Values estimated by a neural network (not first-principles results).

crystal  symmetry  functional  mean atomic volume [A^3/atom]
Au3RhBe2  Imm2  ML-DFT-r2SCAN  14